Approximate values: calculated results with some random noise added.

When carbon on the silicon site next to carbon on the oxygen site (CSi–CO) in quartz (silica) (P3_221) is treated with approximate HSE06, the binding energy (positive if they attract) (C_O(+1) + C_Si(0) → C_O–C_Si(+1)) is about 3.9 eV.
Modelling titanium on the hafnium site next to carbon on the oxygen site (TiHf–CO) in monoclinic hafnium oxide (remark: C_O–Ti_Hf(+6) may not be converged; the host may rearrange around C_O(+6); C_O(+6) may not be converged) with approximate PBE0, one finds that the binding energy (positive if they attract) (C_O(+6) + Ti_Hf(0) → C_O–Ti_Hf(+6)) is 0.62 eV.
If you need the binding energy (positive if they attract) (Cl_Te(+1) + v_Te(0) + 2 e⁻ → Cl_Te–v_Te(-1)) for Cl on Te's site next to a vacancy of Te in zinc-blende CdTe (F-43m) (remark: the host may rearrange around Cl_Te–v_Te(-1)), approximate HSE06 gives about 0.66 eV.
Using approximate HSE06, we find that the binding energy (positive if they attract) (Fermi level at the valence band's top) for sulfur on the nitrogen site next to carbon on the nitrogen site (SN–CN) in c-boron nitride is 0.3 eV.
What does approximate HSE06 give for the binding energy (positive if they attract) (Fermi level at the conduction band's bottom) of interstitial carbon next to a substitutional indium impurity (C_i–In_Si) in diamond cubic silicon? 0.54 eV.
For W on Hf's site next to interstitial H in monoclinic HfO2 (P21/c) (remark: some electrons of W_Hf–H_i(-3) may be the host's own), the binding energy (positive if they attract) (W_Hf(-1) + H_i(-1) + e⁻ → W_Hf–H_i(-3)) expected from approximate HSE06 is about 0.28 eV.
In this work, the binding energy (positive if they attract) (N_Se(0) + N_Se(0) → N_Se–N_Se(0)) for nitrogen on the selenium site next to nitrogen on the selenium site (NSe–NSe) in 2H-tungsten diselenide at the approximate r2SCAN level is about 0.01 eV.
The short answer is that the approximate PBE0 binding energy (positive if they attract) (v_Ca(-1) + v_Ca(0) → v_Ca–v_Ca(-1)) for the calcium vacancy next to the calcium vacancy (VCa–VCa) in cubic calcium fluoride (remark: the host may rearrange around v_Ca–v_Ca(-1); the host may rearrange around v_Ca(0)) is about 1.36 eV.
Here the binding energy (positive if they attract) (F_O(+1) + v_O(+2) → F_O–v_O(+3)) for the oxygen vacancy next to fluorine on the oxygen site (VO–FO) in tetragonal strontium titanate (remark: sensitive to the host's soft mode; the perfect host can distort, which the reference lacks) is given by approximate r2SCAN as about 0.2 eV.
Evaluating the binding energy (positive if they attract) (Cu_Zn(0) + Li_i(+1) → Cu_Zn–Li_i(+1)) for interstitial lithium next to copper on the zinc site (Li_i–Cu_Zn) in zincite (zinc oxide) with approximate PBE0 gives 0.7 eV.
The approximate HSE06 binding energy (positive if they attract) (Ca_Hf(-2) + F_i(-1) → Ca_Hf–F_i(-3)) for interstitial fluorine next to calcium on the hafnium site (F_i–Ca_Hf) in monoclinic hafnium oxide (P2_1/c) (remark: Ca_Hf–F_i can rearrange into a lower defect; F_i can rearrange into a lower defect) is 0.1 eV.
The table lists the approximate r2SCAN binding energy (positive if they attract) (Ca_Y(-1) + Zr_Y(0) → Ca_Y–Zr_Y(-1)) for zirconium on the yttrium site next to calcium on the yttrium site (ZrY–CaY) in cubic yttrium oxide as -0.34 eV.
When the hafnium vacancy next to phosphorus on the silicon site (VHf–PSi) in zircon-type hafnium silicate (remark: P_Si–v_Hf can rearrange into a lower defect) is treated with approximate r2SCAN, the binding energy (positive if they attract) (P_Si(+1) + v_Hf(-2) → P_Si–v_Hf(-1)) is 1.35 eV.
The approximate PBE0 number for the binding energy (positive if they attract) (Ge_Si(0) + O_i(-2) → Ge_Si–O_i(-2)) of interstitial oxygen next to germanium on the silicon site (O_i–Ge_Si) in β-silicon nitride (remark: the host may rearrange around Ge_Si–O_i(-2); the host may rearrange around O_i(-2)) is 0.00 eV.
The binding energy (positive if they attract) (Al_Ti(-1) + La_Sr(+1) → Al_Ti–La_Sr(0)) that approximate r2SCAN assigns to lanthanum on the strontium site next to aluminum on the titanium site (LaSr–AlTi) in tetragonal strontium titanate (I4/mcm) (remark: sensitive to the host's soft mode; the perfect host can distort, which the reference lacks) is 0.13 eV.
